| Crystal | Space group | Method | Result |
|---|---|---|---|
| ML molybdenum disulfide in contact with tungsten(111) | - | ML-r2SCAN+rVV10 | unrelaxed separation energy per unit area 2.2 J m-2 |
| Rh(SH)S | R3m, No. 160 | ML-r2SCAN+rVV10 | direction-averaged phonon thermal conductivity of the isotopically pure crystal at 300 K from the Boltzmann transport equation with r2SCAN 46 W m⁻¹ K⁻¹ |